README: all listed values are machine-learned estimates of what the stated method would give and should not be cited as calculations or measurements. Some random noise has been added.

This section concerns Au on Zr's site next to F on O's site in monoclinic ZrO2 (P21/c), whose E_bind (neutral pair from neutral constituents, positive = bound) in surrogate HSE06 is 4.0 eV.
With surrogate r2SCAN+rVV10, the relaxed work of separation (cost per unit area of detaching the film, with the impurity on the more favourable face) for NiAl(110) on WSi2(001) (molybdenum disilicide type) with Zr at 0.21 monolayer coverage between them (remark: this method has passed no lab check, and failed one on pairs that react) is 3.02 J/m².
In this work, the segregation energy (best interface site versus semiconductor bulk, negative values favour pile-up) for the N_i defect at the boundary between Si(111) and a film of TiNi2Ga (remark: an idealized interface) at the surrogate r2SCAN level is 0.0 eV.
In this work, the binding energy of the complex (neutral pair from neutral constituents, positive means attraction) for a complex of Mg substituting for Si and Y substituting for Si in zinc-blende SiGe (F4̄3m, ordered alloy) at the surrogate HSE06 level is 0.7 eV.
According to surrogate HSE06, the binding energy for neutral pair from neutral constituents (> 0 is attractive) for the La–S complex ($\mathrm{La_{Si}}$–$\mathrm{S_{i}}$) in zinc-blende SiGe (ordered alloy structure) equals about 1.3 eV.
With exchange and correlation described by surrogate HSE06, the pair binding energy (neutral charge states, negative if unbound) for an added Pd atom on top of the layer adjacent to the Hf_Te substitutional defect in monolayer MoTe2 is about 1.90 eV.
The surrogate HSE06 prediction for the complex binding energy (positive if bound) for neutral defects of Nb_Ge–Sc_Ge in zinc blende Si0.5Ge0.5 (an ordered alloy) is 1.36 eV.
If surrogate HSE06 is used for the B–Al complex (B(Ge)–Al(Ge)) in zinc-blende Si0.5Ge0.5 (an ordered alloy), the resulting pairing energy (positive means attraction) for neutral pair from neutral constituents is about 0.11 eV.
Next is diamond-cubic Ge (Fd-3m) containing the Cl interstitial attached to the vacancy-dopant cluster S3V, where surrogate HSE06 puts the trap binding energy (last interstitial only, all species neutral, positive if trapped) at 2.98 eV.
Question: For Br on O's site next to interstitial Ta in β-Ga2O3 (C2/m), what is the binding energy of the complex (neutral pair from neutral constituents, energy cost of separating the pair) in surrogate HSE06? Answer: -1.9 eV.
